{"compound": "BeZnSn2As4", "space_group": "I-4", "system": "Sn-site vacancy, in the growth that favours it most", "method": "ML-r2SCAN+rVV10 with HSE06 band edges", "remark": "further charges may be stable", "ΔH_f (E_F = E_VBM + E_g/2) [eV]": 1.70}
{"compound": "antifluorite Be2Si", "system": "H interstitial defect, in the growth that favours it most", "method": "ML-r2SCAN with HSE06 band edges", "remark": "further charges may be stable", "ΔH_f (E_F = E_VBM + E_g/2) [eV]": 2.09}
{"compound": "SrCuPS4", "space_group": "I-4", "system": "S-site vacancy, in the growth that favours it most", "method": "ML-r2SCAN+rVV10 with HSE06 band edges", "remark": "further charges may be stable", "ΔH_f (E_F = E_VBM + E_g/2) [eV]": 1.27}
{"compound": "SrPd2S3", "space_group": "P41212", "system": "Pd vacancy, in the growth that favours it most", "method": "ML-r2SCAN with HSE06 band edges", "remark": "further charges may be stable", "ΔH_f (E_F = E_VBM + E_g/2) [eV]": 1.28}
{"compound": "FrAs2", "space_group": "C2/m", "system": "Fr-site vacancy, in the growth that favours it most", "method": "ML-r2SCAN with HSE06 band edges", "remark": "further charges may be stable", "ΔH_f (E_F = E_VBM + E_g/2) [eV]": 0.50}
{"compound": "H3TaO4", "space_group": "C2/c", "system": "H self-interstitial, in the growth that favours it most", "method": "ML-r2SCAN with HSE06 band edges", "remark": "further charges may be stable", "ΔH_f (E_F = E_VBM + E_g/2) [eV]": 0.02}
{"compound": "K2Ba2Te3", "space_group": "R-3m", "system": "Ba-site vacancy, in the growth that favours it most", "method": "ML-r2SCAN with HSE06 band edges", "remark": "further charges may be stable", "ΔH_f (E_F = E_VBM + E_g/2) [eV]": 1.35}
{"compound": "B11C3N10", "space_group": "P-6m2", "system": "B-site vacancy, in the growth that favours it most", "method": "ML-r2SCAN with HSE06 band edges", "remark": "further charges may be stable", "ΔH_f (E_F = E_VBM + E_g/2) [eV]": 5.20}
{"compound": "RbCuThS3", "space_group": "Cmcm", "system": "Mg substitutional on Rb, in the growth that favours it most", "method": "ML-r2SCAN with HSE06 band edges", "remark": "further charges may be stable", "ΔH_f (E_F = E_VBM + E_g/2) [eV]": 1.66}
{"compound": "SnGeTe2", "space_group": "Pm", "system": "Sb substitutional on Sn", "method": "an ML model of the study of a defect (r2SCAN+rVV10, against HSE06's band edges)", "remark": "further charges may be stable", "defect formation energy at mid-gap under the most favorable growth conditions [eV]": 0.36}
{"compound": "stillwellite-type LaSiBO5", "space_group": "P3_1", "system": "Bi substitutional on Si, in the growth that favours it most", "method": "ML-r2SCAN with HSE06 band edges", "remark": "further charges may be stable", "ΔH_f (E_F = E_VBM + E_g/2) [eV]": 1.63}
{"compound": "Mg4Ta2O9", "space_group": "P-3c1", "system": "N on O's site, in the growth that favours it most", "method": "ML-r2SCAN with HSE06 band edges", "remark": "further charges may be stable", "ΔH_f (E_F = E_VBM + E_g/2) [eV]": 1.80}
{"compound": "ZnBe3Te4", "space_group": "P-43m", "system": "Al on Zn's site, in the growth that favours it most", "method": "ML-r2SCAN with HSE06 band edges", "remark": "further charges may be stable", "ΔH_f (E_F = E_VBM + E_g/2) [eV]": 0.53}
{"compound": "Mg2GeO4", "space_group": "Imma", "system": "P on Ge's site, in the growth that favours it most", "method": "ML-r2SCAN with HSE06 band edges", "remark": "further charges may be stable", "ΔH_f (E_F = E_VBM + E_g/2) [eV]": 0.11}
{"compound": "BaTi2O5", "space_group": "Cmcm", "system": "interstitial Ti, in the growth that favours it most", "method": "ML-r2SCAN with HSE06 band edges", "remark": "further charges may be stable", "ΔH_f (E_F = E_VBM + E_g/2) [eV]": -2.72}
{"compound": "alumotantite (AlTaO4)", "system": "Si substitutional on Al", "method": "an ML model of the study of a defect (r2SCAN, against HSE06's band edges)", "remark": "further charges may be stable", "defect formation energy at mid-gap under the most favorable growth conditions [eV]": -0.77}
{"compound": "Zn3TeSe2", "space_group": "Cc", "system": "N substitutional on Te, in the growth that favours it most", "method": "ML-r2SCAN+rVV10 with HSE06 band edges", "remark": "further charges may be stable", "ΔH_f (E_F = E_VBM + E_g/2) [eV]": 1.67}
{"compound": "Ge2ON2", "space_group": "P6_3/m", "system": "Ca substitutional on N", "method": "an ML model of the study of a defect (r2SCAN, against HSE06's band edges)", "remark": "further charges may be stable", "defect formation energy at mid-gap under the most favorable growth conditions [eV]": 3.13}
{"compound": "BiCuTe2", "space_group": "Pnma", "system": "Bi-site vacancy, in the growth that favours it most", "method": "ML-r2SCAN+rVV10 with HSE06 band edges", "remark": "further charges may be stable", "ΔH_f (E_F = E_VBM + E_g/2) [eV]": 0.76}
{"compound": "Rh2O3(II)-type Al2O3", "system": "S substitutional on O", "method": "an ML model of the study of a defect (r2SCAN, against HSE06's band edges)", "remark": "further charges may be stable", "defect formation energy at mid-gap under the most favorable growth conditions [eV]": 3.95}
{"compound": "Mg3WO6", "space_group": "Pa-3", "system": "O-site vacancy, in the growth that favours it most", "method": "ML-r2SCAN with HSE06 band edges", "remark": "further charges may be stable", "ΔH_f (E_F = E_VBM + E_g/2) [eV]": -0.07}
{"compound": "Ba2Ge", "space_group": "Pnma", "system": "Sr on Ba's site, in the growth that favours it most", "method": "ML-r2SCAN with HSE06 band edges", "remark": "further charges may be stable", "ΔH_f (E_F = E_VBM + E_g/2) [eV]": 0.02}
{"compound": "ScSe2", "space_group": "C2/m", "system": "I substitutional on Se, in the growth that favours it most", "method": "ML-r2SCAN with HSE06 band edges", "remark": "further charges may be stable", "ΔH_f (E_F = E_VBM + E_g/2) [eV]": 1.81}
{"compound": "Sn3GeO8", "space_group": "Immm", "system": "Sb substitutional on Sn", "method": "an ML model of the study of a defect (r2SCAN, against HSE06's band edges)", "remark": "further charges may be stable", "defect formation energy at mid-gap under the most favorable growth conditions [eV]": -1.53}